# Neural-network predictions for materials that may not exist (not simulated directly)

At the ML-r2SCAN level, the (012) surface plane of orthorhombic Sr3Mg2Al9 intermetallic in Immm, No. 71 shows a surface energy σ of 0.9 J m⁻².